Estimates, from a fitted model

# ML-estimated bandgap [eV]; ML-estimated coefficient of linear thermal expansion [10⁻⁶/K]; ML-estimated volume per atom [Å³]
RuSb2Se2S2, 0.76 13 23
BaV$_2$Cs$_2$S$_{11}$, 1.67 22 28
Mg$_{0.95}$Pb$_{0.05}$S, 4.34 16 18.1
CaTi$_4$Zn$_3$O$_{12}$ (No. 204), 3.04 10 10.4
Bi$_{1.96}$Sb$_{0.04}$S$_3$, 1.28 16 25
Ag$_{0.1}$Li$_{1.9}$MnSn$_3$S$_8$, 1.34 14 21
RuS$_{1.615}$O$_{0.285}$, 1.33 7.4 14.3
Na$_2$HgI$_4$, 2.84 32 40
In$_2$ZnS$_{3.9}$Se$_{0.1}$, 2.61 11 22
Ag$_2$Te$_{0.95}$Ni$_{0.05}$, 0.27 21 22
AgIn5S2.16Te5.84 (Fd-3m), 0.89 9 32
Zn$_{0.15}$Mn$_{1.85}$TeSe, 1.96 9 25
Mn$_{0.15}$Co$_{2.85}$O$_4$, 1.47 10 9.5
Ge$_3$P$_2$, 0.94 11 20
Sn0.83Nb0.062V0.093Se2, 1.03 14 26
Eu$_5$Cd$_2$Sb$_{4.5}$Sm$_{0.5}$F, 0.47 16 29
GaH6O2SeCl3, 4.60 28 15.6
LiNd$_2$AuSe$_4$, 1.57 13 24
CdRb$_2$SnSe$_4$, 2.25 27 31
AgAsP$_2$Se$_6$ (No. 4), 1.80 16 24
CuTi$_{0.97}$Ce$_{0.03}$F$_6$, 3.56 22 13.0
SnSO, 2.41 9 17.8
Ca3(SeI)2, 3.99 20 32
BaNd2O4, 4.63 12 17.0
In1.9Cu0.1S3, 1.96 13 23
ZrClO, 1.41 15 18.0
RbAu$_2$I$_3$, 2.59 37 37
CsGePO$_5$, 5.69 12 15.5
Na$_{1.88}$Li$_{0.12}$Zn$_3$Se$_4$O$_{12}$, 4.85 22 14.3
Fe0.17ZrSe1.8Al0.2, 0.26 11 22
La$_{0.6}$Sm$_{1.4}$Se$_3$, 1.49 13 26
Bi$_2$S$_{0.5}$Se$_{2.5}$, 0.38 15 28